Output of a DFT surrogate for possibly hypothetical materials (not simulated directly):

ML-r2SCAN run on amorphous Ta83Si7Ti7Ga3 oxide (remark: a learned potential made the glass) finished: static k value = 17.2
ML-r2SCAN run on amorphous P84La16 oxide (remark: a learned potential made the glass) finished: static k value = 6.69
ML-r2SCAN run on amorphous (In2O3)0.6(SiO2)0.304(ZnO)0.096 (remark: a learned potential made the glass) finished: static k value = 13.7
ML-r2SCAN run on amorphous Hf72N5H23 (density 2.162 g/cm³) (remark: a learned potential made the glass) finished: static k value = 16.4
ML-r2SCAN run on amorphous (TiO2)0.477(SiO2)0.386(Al2O3)0.136 (remark: a learned potential made the glass) finished: static k value = 10.2
ML-r2SCAN run on amorphous (TiO2)0.78(ZnO)0.22 (remark: a learned potential made the glass) finished: static k value = 28.7
ML-r2SCAN run on amorphous (BaO)0.56(TeO2)0.37(ZrO2)0.07 (remark: a learned potential made the glass) finished: static k value = 13.5
ML-r2SCAN run on amorphous B39N31H30 (at.%, density 2.563 g/cm³) (remark: a learned potential made the glass) finished: static k value = 7.7
ML-r2SCAN run on amorphous Si10As24Se66 (remark: a learned potential made the glass) finished: static k value = 8.6
ML-r2SCAN run on amorphous Si58Te22Sb20 oxide (remark: a learned potential made the glass) finished: static k value = 7.7
ML-r2SCAN run on amorphous (In2O3)0.695(GeO2)0.305 (remark: a learned potential made the glass) finished: static k value = 14.9
ML-r2SCAN run on amorphous Si21Se76Te3 (remark: a learned potential made the glass) finished: static k value = 6.82
ML-r2SCAN run on amorphous (BaO)0.4(SnO2)0.31(ZrO2)0.2(SiO2)0.09 (remark: a learned potential made the glass) finished: static k value = 14.3
ML-r2SCAN run on amorphous Zr0.54Hf0.46O0.8N0.8 (remark: a learned potential made the glass) finished: static k value = 27.8
ML-r2SCAN run on amorphous As46Ge15Te28Se11 (remark: a learned potential made the glass) finished: static k value = 17.6
ML-r2SCAN run on zirconium aluminum silicon oxynitride glass (Al/(Zr+Al+Si) = 0.42, Si/(Zr+Al+Si) = 0.14, N/(N+O) = 0.55) (remark: a learned potential made the glass) finished: static k value = 17.9
ML-r2SCAN run on amorphous Al71Ba26Si3 oxynitride with 32% N (remark: a learned potential made the glass) finished: static k value = 11.2
ML-r2SCAN run on amorphous Si0.59Ca0.41O1.429N0.108 (remark: a learned potential made the glass) finished: static k value = 8.2
ML-r2SCAN run on amorphous (Al2O3)0.336(SiO2)0.601(Na2O)0.063 (remark: a learned potential made the glass) finished: static k value = 5.95
ML-r2SCAN run on amorphous Si0.88Mg0.12O0.752N0.752 (remark: a learned potential made the glass) finished: static k value = 7.03
ML-r2SCAN run on amorphous Si86Ge9Mg5 oxide (remark: a learned potential made the glass) finished: static k value = 4.19
ML-r2SCAN run on amorphous Si0.91B0.09O1.812N0.095 (remark: a learned potential made the glass) finished: static k value = 3.90
ML-r2SCAN run on amorphous Si20Te54S26 (remark: a learned potential made the glass) finished: static k value = 14.3
ML-r2SCAN run on amorphous Hf80Ge20 oxide (remark: a learned potential made the glass) finished: static k value = 16.4
ML-r2SCAN run on amorphous Si0.62B0.21Hf0.17O1.756N0.092 (remark: a learned potential made the glass) finished: static k value = 5.37
ML-r2SCAN run on amorphous Hf0.78Y0.15Zr0.07O1.353N0.382 (remark: a learned potential made the glass) finished: static k value = 22.0
ML-r2SCAN run on amorphous (Nb2O5)0.364(Lu2O3)0.331(HfO2)0.305 (remark: a learned potential made the glass) finished: static k value = 18.7
ML-r2SCAN run on amorphous Sn73W18Mg9 oxide (remark: a learned potential made the glass) finished: static k value = 14.2
ML-r2SCAN run on amorphous (SnO2)0.726(Sc2O3)0.14(Ga2O3)0.134 (remark: a learned potential made the glass) finished: static k value = 14.8
ML-r2SCAN run on amorphous (SiO2)0.586(MgO)0.309(Al2O3)0.105 (remark: a learned potential made the glass) finished: static k value = 6.22
ML-r2SCAN run on amorphous In9La5Sn6Se80 (remark: a learned potential made the glass) finished: static k value = 14.5
ML-r2SCAN run on amorphous Ta35Zr33Al32 oxide (remark: a learned potential made the glass) finished: static k value = 16.7